Estimated by a model fitted to DFT

According to ML-predicted DFT-HSE06, the complex formed by the fluorine interstitial and beryllium-site niobium in wurtzite BeO (space group P63mc, #186) (remark: shallow levels aren't counted) has a transition level above valence band (-1/-2) of 7.76 eV. According to ML-predicted DFT-HSE06, the complex formed by silicon-site phosphorus and silicon-site germanium in β-Si3N4 has a binding energy (positive if they attract) (Ge_Si(0) + P_Si(-1) → Ge_Si–P_Si(-1)) of 0.29 eV. At the estimated DFT-HSE06 level, interstitial F next to interstitial O in zinc-blende SiGe (space group F-43m) (an ordered alloy) (remark: shallow levels aren't counted) shows a transition level above valence band (+1/-1) of 0.39 eV. At the estimated DFT-HSE06 level, the complex formed by the iron interstitial and a substitutional tin atom in Si shows a binding energy (positive if they attract) (Sn_Si(0) + Fe_i(0) → Sn_Si–Fe_i(0)) of -0.01 eV. According to surrogate DFT-r2SCAN, migration of the Ti_Si–Va_Si pair in 4H-SiC (space group P63mc, #186) (q = +1) has a migration barrier of 5.62 eV. According to estimated DFT-HSE06, Ti on Hf's site next to interstitial Li in HfO2 (space group Pca21) has a binding energy (positive if they attract) (Fermi level at the conduction band's bottom) of 0.07 eV. According to ML-estimated DFT-r2SCAN, migration of the Ca_Zr–Va_Zr pair in monoclinic ZrO2 (space group P21/c, #14) (q = -6) has a migration barrier of 2.57 eV. According to ML-estimated DFT-HSE06, the complex formed by the gallium self-interstitial and a gallium antisite on the nitrogen site in GaN has a binding energy (positive if they attract) (Fermi level at the conduction band's bottom) of 2.76 eV.